Surrogate-model predictions for materials that may not exist (not calculations).

ML-r2SCAN+rVV10 with HSE06 band edges gives a MgAu (100) [Pm-3m]/TiO2 (101) [I41/amd] stack (remark: this method failed a lab check) a φBn of 0.06 eV.
ML-r2SCAN+rVV10 predicts that P-4m2 InGaAs2(112) [zincblende (110)] on Cmcm Ta3N5(001) (remark: this method failed a lab check) has an interfacial work of separation of 0.90 J/m2.